The (110) face of Ga2Ni3O8 (No. 12) (from the bulk band edges) was studied in ML-HSE, where its valence band maximum below the vacuum level equals 7.68 eV.
The (112) face of Cs3CaH5 (No. 140) (from the bulk band edges) was studied in ML-HSE, where its valence band maximum below the vacuum level equals 3.44 eV.